# Properties predicted by machine learning for real and hypothetical materials

## (1 0 0)-oriented Pb₄Zn₃Ca₈Se₁₅ surface (space group P1)
ML-r²SCAN results
specific surface energy: 0.41 J m⁻²